Learned estimates of DFT results for real and hypothetical materials (not calculations):

| Formula | Space group | System | Theory | Remark | ε(+1/0) − E_v [eV] |
|---|---|---|---|---|---|
| Rb2CdO2 | Pbcn | O vacancy | ML-HSE | further charges may be stable | 1.73 |
| γ-TaON | - | gallium atom occupying an oxygen lattice site | ML-HSE | further charges may be stable | 2.82 |
| Ba2Sc2O5 | Ima2 | interstitial Ba | ML-HSE | further charges may be stable | 3.86 |
| cubic Ho2O3 | - | iridium atom occupying a holmium lattice site | ML-r2SCAN with HSE06 band edges | further charges may be stable; 4f levels left out | 1.89 |